Estimated by a model fitted to DFT

crystal  functional  remark  W<sub>sep</sub> [J/m2]
orthorhombic CuTe(001) grown on cubic K<sub>2</sub>Se(111)  estimated r2SCAN+rVV10  this method failed a lab check: work of separation  0.22
cubic VH<sub>2</sub>(110) grown on orthorhombic ScAlO<sub>3</sub>(100)  estimated r2SCAN+rVV10  this method failed a lab check: work of separation  1.97
Fm-3m Yb(110) on Fm-3m YH2(111)  estimated r2SCAN+rVV10  -  1.12
rutile RuO<sub>2</sub>(110) grown on monoclinic Ba<sub>2</sub>Bi<sub>2</sub>O<sub>5</sub>(100)  estimated r2SCAN+rVV10  this method failed a lab check: work of separation  1.26
cubic La(111) grown on tetragonal InGaSb<sub>2</sub>(112) [zincblende (110)]  estimated r2SCAN+rVV10  this method failed a lab check: work of separation  2.06
fluorite-type PtIn<sub>2</sub>(110) grown on CrB-type NiB(010)  estimated r2SCAN+rVV10  -  2.22
P63/mmc Cd(10-11) on Pca21 HfO2(110)  estimated r2SCAN+rVV10  this method failed a lab check: work of separation  0.84
AgMg(110) on HfC(001) (rock salt structure)  estimated r2SCAN+rVV10  this method has passed no lab check, and failed one on pairs that react  1.69
Pm-3m LaMg(110) on Pbam Bi2Al4O9(010)  estimated r2SCAN+rVV10  this method failed a lab check: work of separation  2.74
hexagonal WN(10-10) grown on orthorhombic PdSi(111)  estimated r2SCAN+rVV10  -  1.46
Td-WTe<sub>2</sub>(001) grown on cubic SnF<sub>3</sub>(111)  estimated r2SCAN+rVV10  this method failed a lab check: work of separation  0.16
cubic ScAl<sub>3</sub>(111) grown on Cu3Au-type PaIr<sub>3</sub>(111)  estimated r2SCAN+rVV10  -  4.27
MAX-phase Ti<sub>2</sub>AlN(0001) grown on chalcopyrite MgGeP<sub>2</sub>(100)  estimated r2SCAN+rVV10  this method failed a lab check: work of separation  3.29
cubic PdCu<sub>3</sub>(111) grown on cubic PbSe(100)  estimated r2SCAN+rVV10  this method failed a lab check: work of separation  1.44
monoclinic TaS<sub>3</sub>(10-2) grown on tetragonal TaAs(001)  estimated r2SCAN+rVV10  -  2.56
B2 VTc(110) grown on trigonal Ag<sub>2</sub>F(10-10)  estimated r2SCAN+rVV10  -  2.73
WC-type MoP(0001) grown on cubic AgBr(100)  estimated r2SCAN+rVV10  this method failed a lab check: work of separation  2.05
Cmcm LaRh(111) on Fm-3m PaAs(100)  estimated r2SCAN+rVV10  -  2.23
hexagonal Co(10-11) grown on rhombohedral Ni<sub>3</sub>C(10-14)  estimated r2SCAN+rVV10  -  4.14
P21/c MoO2(10-1) on R-3c IrF3(10-14)  estimated r2SCAN+rVV10  this method failed a lab check: work of separation  2.1
Fm-3m Al(110) on R-3m Sr2NI(0001)  estimated r2SCAN+rVV10  this method failed a lab check: work of separation  0.22
CsCl-type HoHg(111) grown on monoclinic MgV<sub>2</sub>O<sub>6</sub>(001)  estimated r2SCAN+rVV10  this method failed a lab check: work of separation  2.43
cubic RuGe(100) grown on trirutile MgSb<sub>2</sub>O<sub>6</sub>(100)  estimated r2SCAN+rVV10  -  1.63
Pt(001)/4H-type SiC(11−20) interface  estimated r2SCAN+rVV10  this method failed its lab check  3.99
cubic HfRu(110) grown on trigonal Ag<sub>2</sub>BaS<sub>2</sub>(0001)  estimated r2SCAN+rVV10  this method failed a lab check: work of separation  1.61
c-BN(110) grown on cubic MgSe<sub>2</sub>(110)  estimated r2SCAN+rVV10  -  0.73
I4/mmm WSi2(101) on C2/m CuAl(11-2)  estimated r2SCAN+rVV10  -  2.92
fcc Cu(110) grown on hexagonal PtSn(10-10)  estimated r2SCAN+rVV10  -  2.22
P42/mnm RuO2(110) on Fd-3m Pd13Te3(100)  estimated r2SCAN+rVV10  -  2.04
rhombohedral MoS<sub>2</sub>(0001) grown on rhombohedral IrF<sub>3</sub>(0001)  estimated r2SCAN+rVV10  -  0.7
NaCl-type ThGe(100) grown on half-Heusler TaRuSb(110)  estimated r2SCAN+rVV10  this method failed a lab check: work of separation  2.31
tetragonal TiH<sub>2</sub>(101) grown on rhombohedral Ti<sub>8</sub>C<sub>5</sub>(01-12)  estimated r2SCAN+rVV10  -  2.52